| Formula | Symmetry | Method | Predicted E_gap [eV] |
|---|---|---|---|
| Ge₃₀H₃₀Cu₆O₄ | P1̄ | ML-HSE | 1.52 |
| N₂Se₂Te₂CF₃O₃ | P2₁/c | ML-HSE | 2.29 |
| Pt₃CrNp₃Ca₂O₁₈ | P3̄1c | ML-HSE | 2.24 |
| Cd₄BaS₅ (cadmium barium sulfide) | I4̄ | ML-DD-r²SCANH with spin-orbit coupling | 2.81 |
| HgAl₂SnAs₄ (mercury aluminum tin arsenide) | I4̄ | ML-HSE | 1.06 |
| KNa₂Fe₃P₄O₁₄Cl | C2/c | ML-HSE | 4.01 |
| FeScGeO₄ | I4̄2d | ML-HSE | 2.44 |
| AuSi₄P₄ | P1 | ML-HSE | 0.27 |
| C3H5N3O2 | Pna21 | an ML model of an optimally tuned hybrid with spin-orbit coupling | 6.92 |
| AlKSiSe₄ | I222 | ML-HSE | 3.44 |
| TaY₃ intermetallic | P2₁/m | ML-HSE | 0.00 |
| La18O19(AsO4)5(NO3) | P1 | ML-HSEsol | 4.20 |
| SnCdCuAgS₄ | I4̄ | ML-G0W0 with spin-orbit coupling | 0.78 |
| Hf₁₈Se₂₂S₁₁ | Pc | ML-DD-RSH-CAM with spin-orbit coupling | 0.64 |
| ZrTe₂S | P2₁/m | ML-HSE | 0.00 |
| TeH₁₁C₁₄BrO₃ | Cc | ML-HSE | 3.43 |
| Ag₃HS₂O₈ | Cc | ML-HSE | 3.69 |
| Cu₅Se₃ (copper selenide) | P4₂/mnm | ML-HSE06+D3 | 0.00 |
| Bi₃TaO₇ (bismuth tantalum oxide) | P1̄ | ML-GW (G0W0 from r²SCAN) | 3.99 |
| Cs₃Bi₂V₃O₁₂ (cesium bismuth vanadium oxide) | P6₃ | ML-HSE | 4.57 |
| Sr₂ZnO₃ (strontium zinc oxide) | P3̄m1 | ML-GW (G0W0 from r²SCAN) | 4.44 |
| C₁₈H₂₀Br₄O₄ | P4₂/m | ML-HSE | 4.93 |
| Ca₃Mg₂Si₆HgAs₁₂ | I4̄ | ML-G0W0 with spin-orbit coupling | 1.68 |
| YAl3C3 | P-31m | ML-HSE | 0.68 |
| Mg₃V₈HgF₄₈ (magnesium vanadium mercury fluoride) | P2/m | ML-HSE | 4.44 |
| Sc₂SnO₄ (scandium tin oxide) | Pca2₁ | ML-HSE | 2.80 |
| Y₂Zr₃N₆ (yttrium zirconium nitride) | C2/m | an ML model of an optimally tuned hybrid with spin-orbit coupling | 1.46 |
| Cs₃RbV₂Br₉ (cesium rubidium vanadium bromide) | C2/m | ML-HSE | 0.12 |
| Ba₂CoRhO₆ (barium cobalt rhodium oxide) | I4/mmm | ML-HSE | 0.10 |
| Cr₈Sr₇O₂₄F | C222₁ | ML-HSE | 1.59 |
| CaAg₂HgF₈ (calcium silver mercury fluoride) | P1̄ | ML-HSE | 2.78 |
| ZnGaAsS | R3m | ML-DD-r²SCANH with spin-orbit coupling | 2.03 |